Learned estimates of DFT results

ZnFe4Si2Ni [P-3m1], (10-11) facet; an ML model of the study of adsorption in HSE06 (starting from r2SCAN's structures); adsorption energy of S by HSE06 -2.0 eV
Ba10AgBi3Rh2 [Pbam], (010) facet; an ML model of the study of adsorption in HSE06 (starting from r2SCAN+rVV10's structures); adsorption energy of CO by HSE06 -1.2 eV